Surrogate-model predictions

Crystal	Theory	Remark	Ideal work of separation [J/m²]
AgGaTe$_2$(101)/t-HfO$_2$(101)	ML-r2SCAN+rVV10	-	0.46
Au(111)/CaIn$_2$P$_2$(0001)	ML-r2SCAN+rVV10	this method failed a lab check: work of separation	2.27
Pnnm NiSb2(010) on C2/m Zn2V2O7(021)	ML-r2SCAN+rVV10	this method failed a lab check: work of separation	0.73
ZrMo$_2$(100)/BaSrTi$_2$O$_6$(110) [perovskite (100)]	ML-r2SCAN+rVV10	this method failed a lab check: work of separation	3.16
YIr$_2$(111)/Ru(0001)	ML-r2SCAN+rVV10	-	3.96
Ru(0001)–TeO$_2$(101) (paratellurite type) interface	ML-r2SCAN+rVV10	this method failed a lab check: a work of adhesion's change between two substrates	1.39
Mg$_3$Sb$_2$(10$\bar{1}$1)/ZnCN$_2$(100)	ML-r2SCAN+rVV10	-	0.64
TaMoN(001)/SrGa$_4$(103)	ML-r2SCAN+rVV10	-	1.19
Mo$_2$N(001)/Bi$_2$O$_2$Se(112)	ML-r2SCAN+rVV10	this method failed a lab check: work of separation	1.8
Pd(111)–NiSi$_2$(111) (fluorite type) interface	ML-r2SCAN+rVV10	this method has passed no lab check, and failed one on pairs that react	4.16
Ba$_3$As$_2$O$_8$(0001)/CeO$_2$(111)	ML-r2SCAN+rVV10	-	0.43
Ti$_2$O$_3$(0001)/GaSe(0001) [P6$_3$/mmc]	ML-r2SCAN+rVV10	this method failed a lab check: work of separation	0.81
Be(0001)–Sc-terminated ScB$_2$(0001) (aluminium diboride type) interface	ML-r2SCAN+rVV10	this method has passed no lab check, and failed one on pairs that react	3.23
Ag$_3$Sn(001)/Zr$_5$Te$_4$(110)	ML-r2SCAN+rVV10	-	1.05
Os(10$\bar{1}$1)/CaPdF$_6$(01$\bar{1}$2)	ML-r2SCAN+rVV10	this method failed a lab check: work of separation	3.13
Ir(110)/Ti$_5$Si$_3$(10$\bar{1}$1)	ML-r2SCAN+rVV10	-	6.01
Pnma Ni2Si(100) on Fm-3m PbTe(100)	ML-r2SCAN+rVV10	this method failed a lab check: work of separation	1.66
ZnRh$_2$O$_4$(100)/CdSnAs$_2$(100)	ML-r2SCAN+rVV10	-	1.95
hexagonal NbN(10$\bar{1}$0)/PrCd(111)	ML-r2SCAN+rVV10	-	2.21
Ir(100)/NbAs(103)	ML-r2SCAN+rVV10	-	3.87
P63/mcm Zr5Al3C(10-10) on Cmmm Ta5B6(010)	ML-r2SCAN+rVV10	-	4.43
P6/mmm HfB2(10-11) on Fddd RuAl2(001)	ML-r2SCAN+rVV10	this method failed a lab check: work of separation	3.19
Ni$_3$Se$_2$(01$\bar{1}$2)/CoSi(100)	ML-r2SCAN+rVV10	-	1.13
Mg(10$\bar{1}$0)/Ni$_3$Sn$_4$(20$\bar{1}$)	ML-r2SCAN+rVV10	-	1.79